| formula | symmetry | theory | result |
|---|---|---|---|
| Rb3B6O10I | R3m | ML-r2SCAN+rVV10 | net magnetic moment 0.000 μB/atom |
| clinopyroxene CaCoGe2O6 | - | ML-HSE | reflectance below the gap 0.088 |
| CaMnP6Pt4O24 | R-3c | ML-r2SCAN+U | Debye temperature 452 K |
| Co3Sn2Sb3Pd2Ru10 | I4/mmm | ML-r²SCAN | Poisson ratio 0.312 |